# Values estimated by a neural network (not simulated directly)

When SrGe3AsPt3Au3 (I-4m2) is calculated with ML-DFT-r2SCAN, the plasma frequency is 3.94 eV.
When HfCoP (Pnma) is calculated with ML-DFT-r2SCAN, the plasma frequency is 1.04 eV.
We ran ML-DFT-r2SCAN on TaFeAs (Pnma) and found that its plasma frequency is 1.90 eV.
When Pt3PbSn5 (P4/nmm) is calculated with ML-DFT-r2SCAN, the plasma frequency is 4.93 eV.
We ran ML-DFT-r2SCAN on Li5(O2)6 (P2/m) and found that its plasma frequency is 1.14 eV.
When Ni2CuPoSe4 (I-4) is calculated with ML-r2SCAN+rVV10, the plasma frequency is 2.11 eV.
When BaLa4Mg5 (P4/mmm) is calculated with ML-DFT-r2SCAN, the plasma frequency is 2.60 eV.
We ran ML-DFT-r2SCAN on Mg5V3GeMo6Pt6 (Imm2) and found that its plasma frequency is 2.48 eV.
We ran ML-DFT-r2SCAN on Sr3Cu2As4 (C2/m) and found that its plasma frequency is 1.68 eV.
When IrPd2C (Cmcm) is calculated with ML-DFT-r2SCAN, the plasma frequency is 5.00 eV.
When Np8Tl7InSe32 (P321) is calculated with ML-r2SCAN+rVV10, the plasma frequency is 0.92 eV.
When Mn2Pd3Pb (P4/nmm) is calculated with ML-DFT-r2SCAN, the plasma frequency is 3.76 eV.
We ran ML-DFT-r2SCAN on Ta4B2N (Pbam) and found that its plasma frequency is 3.44 eV.
We ran ML-DFT-r2SCAN on Ni2Pd3Pt (Cmcm) and found that its plasma frequency is 5.08 eV.
We ran ML-DFT-r2SCAN on KY12InSe10 (P21/c) and found that its plasma frequency is 2.83 eV.
When Ba4Ca2Co12P9 (P-1) is calculated with ML-DFT-r2SCAN, the plasma frequency is 1.59 eV.
We ran ML-DFT-r2SCAN on Sc4GaC2Co (Immm) and found that its plasma frequency is 2.60 eV.
When LaTcSi (P4/nmm) is calculated with ML-DFT-r2SCAN, the plasma frequency is 2.26 eV.
When La14YGa (P4/mmm) is calculated with ML-DFT-r2SCAN, the plasma frequency is 2.72 eV.
When SrLaScGaBi2 (P4/nmm) is calculated with ML-DFT-r2SCAN, the plasma frequency is 2.40 eV.
We ran ML-DFT-r2SCAN on ZnIrGa5 (P6/mmm) and found that its plasma frequency is 5.07 eV.
We ran ML-DFT-r2SCAN on Ho6Ni2Ga (Immm) and found that its plasma frequency is 1.74 eV.
When IrLa (P-6m2) is calculated with ML-DFT-r2SCAN, the plasma frequency is 3.18 eV.
When Ti13S24 (P-1) is calculated with ML-DFT-r2SCAN, the plasma frequency is 1.52 eV.